Surrogate-model predictions

- Pm3̄m YPt₃(111)/P6₃/mmc Mg(0001) interface: ML-r²SCAN+rVV10 work of separation per unit area 2.62 J m-2
- I4/mcm TiSb2(101) on Fm-3m NbC(100): ML-r²SCAN+rVV10 work of separation per unit area 1.31 J m-2
- P6₃/mmc Co(0001)/I4̄2d CuGaSe₂(101) interface: ML-r²SCAN+rVV10 (remark: this method failed a lab check: work of separation) work of separation per unit area 1.85 J m-2
- P4/mmm BaNb7O9(001) on P-3m1 Ba5Ta4O15(0001): ML-r²SCAN+rVV10 (remark: this method failed a lab check: work of separation) work of separation per unit area 0.86 J m-2
- F4̄3m NbFeSb(100)/I4̄2d CdGeAs₂(100) interface: ML-r²SCAN+rVV10 work of separation per unit area 2.47 J m-2
- Fm3̄m PbTe(100)/I4/mcm RbN₃(001) interface: ML-r²SCAN+rVV10 work of separation per unit area 0.35 J m-2
- C-ended Ti₃AlC(001) (antiperovskite structure) covered by La(001): ML-r²SCAN+rVV10 (remark: this method has passed no lab check, and failed one on pairs that react) interface separation energy 2.08 J m-2
- Pm3̄m KMnF₃(100)/P4/nmm LaSF(001) interface: ML-r²SCAN+rVV10 work of separation per unit area 0.92 J m-2
- Pnma Ni₂Si(100)/Pca2₁ ZrO₂(100) interface: ML-r²SCAN+rVV10 (remark: this method failed a lab check: work of separation) work of separation per unit area 1.74 J m-2
- F4̄3m CdS(100)/I4̄ ZnAl₂Te₄(100) interface: ML-r²SCAN+rVV10 work of separation per unit area 1.6 J m-2
- I4₁md NbAs(001)/Fm3̄m Au(100) interface: ML-r²SCAN+rVV10 work of separation per unit area 3.46 J m-2
- P6₃mc MoN(112̄0)/I4₁/amd Sn(101) interface: ML-r²SCAN+rVV10 work of separation per unit area 2.09 J m-2
- F4̄3m BeSe(111)A/R3̄m KYS₂(0001) interface: ML-r²SCAN+rVV10 work of separation per unit area 0.24 J m-2
- Pm3̄m Cu₃Au(111)/P3̄1c Ti₃O(101̄0) interface: ML-r²SCAN+rVV10 work of separation per unit area 3.07 J m-2
- Fd3̄m YIr₂(100)/Cmcm Pd₃S(001) interface: ML-r²SCAN+rVV10 work of separation per unit area 3.67 J m-2
- Im3̄m Nb(110)/P6₃/mmc Hf₂S(101̄2) interface: ML-r²SCAN+rVV10 work of separation per unit area 3.53 J m-2
- Cmmm Nb5B6(010) on P63/mcm Y5Si3(10-10): ML-r²SCAN+rVV10 work of separation per unit area 3.4 J m-2
- P6̄m2 TaN(101̄0)/I4̄2d CuGaSe₂(103) interface: ML-r²SCAN+rVV10 (remark: this method failed a lab check: work of separation) work of separation per unit area 0.56 J m-2
- Pbcn FeAl₃Si₂(001)/I4/m Ba₂CaWO₆(110) interface: ML-r²SCAN+rVV10 (remark: this method failed a lab check: work of separation) work of separation per unit area 2.41 J m-2
- Pm-3m Pd3Sn(100) on Pm-3m Ti3AlN(110): ML-r²SCAN+rVV10 work of separation per unit area 4.44 J m-2
- Pm3̄n Nb₃Pt(110)/I4̄3d Y₂C₃(110) interface: ML-r²SCAN+rVV10 work of separation per unit area 3.47 J m-2
- Pm-3m LaZn(100) on Im-3m Mo(111): ML-r²SCAN+rVV10 work of separation per unit area 3.74 J m-2
- R3̄m MoB₂(101̄4)/P4̄2₁m BaTe₃(101) interface: ML-r²SCAN+rVV10 (remark: this method failed a lab check: work of separation) work of separation per unit area 1.48 J m-2
- Cmcm YSi(111)/P2₁/m ZrSe₃(001) interface: ML-r²SCAN+rVV10 (remark: this method failed a lab check: work of separation) work of separation per unit area 1.14 J m-2
- P63/mcm Ti5Si3(10-10) on Fd-3m YRh2(100): ML-r²SCAN+rVV10 work of separation per unit area 3.88 J m-2
- P3̄m1 SiTe₂(011̄1)/P6̄m2 NbN(101̄1) interface: ML-r²SCAN+rVV10 work of separation per unit area 2.56 J m-2
- Pm3̄m PrMg(110)/P3̄1m Ta₂N(101̄0) interface: ML-r²SCAN+rVV10 work of separation per unit area 2.78 J m-2
- Fm3̄m BaSe(100)/P3̄m1 Tm₂O₂S(0001) interface: ML-r²SCAN+rVV10 work of separation per unit area 0.48 J m-2
- SrMoO₄(001) (scheelite structure) covered by Na(110): ML-r²SCAN+rVV10 (remark: this method failed a lab check: a work of adhesion's change between two substrates) interface separation energy 0.51 J m-2
- P-3m1 BaMg2As2(0001) on P4mm BaTiO3(210): ML-r²SCAN+rVV10 work of separation per unit area 1.32 J m-2
- I4/mcm Cr₅B₃(112)/P4/mmm TiAl(110) interface: ML-r²SCAN+rVV10 work of separation per unit area 4.25 J m-2
- I4₁md NbP(001)/Pm3̄m YPd₃(100) interface: ML-r²SCAN+rVV10 work of separation per unit area 4.14 J m-2